These calculated values have been blurred a little, so none is exact.

Approximate r2SCAN+rVV10 with HSE06 band edges | the I-43d bismuth germanate (110)/F-43m zinc telluride (110) interface | ΔEc (Bi4Ge3O12 relative to ZnTe) | 0.0 eV
The short answer is that the approximate r2SCAN+rVV10 with HSE06 band edges ΔEc (InF3 relative to Cu3TaSe4) for R-3c InF3(01-12) on P-43m Cu3TaSe4(110) is -0.99 eV.
The approximate r2SCAN+rVV10 with HSE06 band edges ΔEc (LaP relative to RbSmO2) for the Fm-3m lanthanum phosphide (100)/R-3m RbSmO2 (0001) interface (remark: 4f levels left out) is -4.42 eV.
Within the approximate r2SCAN+rVV10 with HSE06 band edges approximation, the ΔEc (MgS relative to ZrO2) for Fm-3m MgS(100) on Fm-3m ZrO2(111) takes the value about 0.74 eV.
The ΔEc (V2MoO8 relative to PtS) obtained with approximate r2SCAN+rVV10 with HSE06 band edges for the Cmm2 V2MoO8 (010)/P42/mmc platinum(II) sulfide (100) interface is -0.9 eV.
The approximate r2SCAN+rVV10 with HSE06 band edges ΔEc (SiC relative to BAs) for the F-43m silicon carbide (110)/F-43m boron arsenide (110) interface is -0.94 eV.
For the ΔEc (Ba2OTe relative to HfO2) of the P4/nmm Ba2OTe (001)/Pbca hafnium oxide (001) interface, approximate r2SCAN+rVV10 with HSE06 band edges yields 0.70 eV.
For the R-3c gallium oxide (0001)/R-3m SnSb2Te4 (0001) interface, the approximate r2SCAN+rVV10 with HSE06 band edges ΔEc (Ga2O3 relative to SnSb2Te4) is about 2.2 eV.
The approximate r2SCAN+rVV10 with HSE06 band edges result for the ΔEc (GeSe relative to LaAlO3) of the Pnma germanium selenide (001)/Pm-3m lanthanum aluminate (110) interface is -0.7 eV.
Turning to the P-3m1 CaZn2As2 (0001)/I41/amd yttrium phosphate (100) interface, the approximate r2SCAN+rVV10 with HSE06 band edges ΔEc (CaZn2As2 relative to YPO4) amounts to about -1.78 eV.
Turning to F-43m GaSb(100) on I4/mcm SrS2(001), the approximate r2SCAN+rVV10 with HSE06 band edges ΔEc (GaSb relative to SrS2) amounts to about -1.48 eV.
The predicted ΔEc (SiO2 relative to PbS) for the P41212 silica (100)/Fm-3m lead sulfide (100) interface, using approximate r2SCAN+rVV10 with HSE06 band edges, is 2.99 eV.
The short answer is that the approximate r2SCAN+rVV10 with HSE06 band edges ΔEc (BN relative to C) for P63/mmc BN(0001) on Fd-3m C(111) is 1.7 eV.
Going by approximate r2SCAN+rVV10 with HSE06 band edges, the ΔEc (BiOF relative to HfZrO4) for the P4/nmm bismuth oxyfluoride (001)/P21 HZO (001) [ferroelectric hafnia (100)] interface should be about -1.84 eV.
In approximate r2SCAN+rVV10 with HSE06 band edges, the ΔEc (KNiF3 relative to BaSrTi2O6) associated with the Pm-3m potassium nickel trifluoride (100)/I4mm BST50 (110) [perovskite (100)] interface is about 0.68 eV.
Modelling P-62m CaAgP(10-10) on I4/mmm Cs2HgO2(001) with approximate r2SCAN+rVV10 with HSE06 band edges, one finds that the ΔEc (CaAgP relative to Cs2HgO2) is about -0.02 eV.
For the Pnma lanthanum yttrium oxide (110)/P63mc indium nitride (10-10) interface, the approximate r2SCAN+rVV10 with HSE06 band edges ΔEc (LaYO3 relative to InN) is 4.1 eV.
The approximate r2SCAN+rVV10 with HSE06 band edges prediction for the ΔEc (La2O3 relative to ScN) of the Ia-3 lanthanum oxide (110)/Fm-3m scandium nitride (100) interface is about 1.7 eV.
